Estimates, from a fitted model

# ML-estimated longitudinal sound speed [km/sec]
Li0.91Ca0.05Al1.09Ti2.95O8 8.2
Sr(NaO)2 5.8
Ni0.8Pt0.2 5.1
Rb4GeBr3Cl3 2.60
YTmO3 6.1
Ca2Y2O5 [Pnma] 6.8
Sr3Al4O9 6.4
BeSnSb2 4.17
Pr0.7Sr0.3B6 8.8
Zn0.74Fe0.1692Be0.0108Mg0.08Al1.99O4 8.9
Ca2.97Mg0.03Fe1.92Al0.08Si3O12 [Ia-3d] 8.5
Zn0.98Si0.02 4.30
CoBiSeO 3.70
AsSbRu 5.5
SiB2 11.6
SrYb2S4 4.46
Ba0.92Ni4Sn8Sb4 4.16
Cs2CaBr4 2.58
B0.95O0.05 13.5
Zr0.49Ti0.51CoSb 5.5
SrZn(TiO3)2 7.4
Ga2.392Al0.6O4 7.2
LiSbFe 3.99
Cr2AlN 7.4
Ru0.25Fe6.75Se8 3.16
Sr3Si2O7 6.0
Ag3GePS5 3.93
Cs3Ta4.9P0.1O14 5.3
Mg1.88Sr0.12Si0.49Sn0.5Sb0.01 5.8
Ge2CO 5.0
SrP4Sn2Be 4.94
tellurium(II) chloride 2.60